Surrogate-model predictions for known or invented materials (not first-principles results):

We ran ML-HSE06 hybrid DFT on ordered Al₁.₂In₀.₈MoO₅ (C2/m) and found that its estimated E_gap with SO coupling is 2.2 eV.